Estimates, from a fitted model

ML-estimated energy gap [Sb0.3Bi0.7SeI] = 0.73 eV
- Cs2V3HO9: ML-estimated band gap energy ~ 2.24 electron volts
The ML-estimated band gap energy of KNaCdS2 is generally given as 2.85 eV.
ML-estimated band gap energy of F-43m Ga0.68In0.32As0.71P0.29 at 300 K: 1.43 eV